Estimates, from a fitted model

# ML-estimated hardness [GPa]; ML-estimated room-temperature thermal conductivity [W/(m K)]; ML-estimated linear thermal expansion coefficient [10⁻⁶/K]; ML-estimated volume per atom V₀ [Å³]
La2Ir1.5Sn0.5O7 (Fd-3m) 9.5 2.15 8.2 13.23
Cu₀.₄Ni₀.₆ 2.64 113 14.1 11.22
YbZn2Bi2 1.70 1.92 15.4 27.3
LaInFeTeSe₃ 2.14 0.92 11.0 27.0
Co₀.₉₀₂₄Mn₀.₀₅₇₆Fe₀.₀₁₅Ni₀.₀₂₉AsS₀.₉₉₆ 10.0 7.2 9.4 15.09
Cr3B 15.7 29.0 7.8 10.06
Ta₀.₉₈Re₀.₀₂ 1.56 43.6 6.6 18.04
As₂IrPt₅B 4.50 9.7 9.9 14.39
NiGa₂CoPb₂ (I4̄2d) 3.46 11.7 15.9 17.91
Zn₀.₀₀₀₇Sn₀.₈₅Bi₀.₀₃₄₃Sb₀.₁₂Pt 6.0 18.1 10.9 19.71
AlGaNi₄As₂ 4.14 15.0 14.2 13.18
YAu0.0564H1.8236 3.90 30.4 13.5 12.26
TiTl 2.10 19.5 13.6 19.92
DyCuGe 3.57 8.1 13.3 18.80
Si₄MoPd₂ 8.0 13.3 9.4 14.60
Ge2C 14.7 70 5.6 14.89